Estimated by a model fitted to DFT

Formula & Space group & Case & Method & Remark & Result \\
\hline
4H-SiC & - & carbon-site aluminum adjacent to silicon-site beryllium & ML-estimated HSE & shallow levels aren't counted & ε(-2/-1) − Ev 2.19 eV \\
GaN & - & gallium-site barium adjacent to gallium-site silicon & ML-estimated HSE & shallow levels aren't counted & ε(0/+1) − Ev 0.74 eV \\
HfO2 & Pca21 & hafnium-site magnesium adjacent to hafnium-site molybdenum & surrogate HSE & shallow levels aren't counted & Ec − ε(-4/-3) 0.59 eV \\
monoclinic ZrO2 & P21/c & hafnium hopping between interstitial positions, q = +3 & ML-r²SCAN & - & migration barrier 2.38 eV \\
AlN & - & aluminum-site lithium adjacent to the nickel interstitial & ML-estimated HSE & - & association energy (Li_Al⁻² + Ni_i⁰ → (Li_Al-Ni_i)⁻², positive if bound) 0.7 eV \\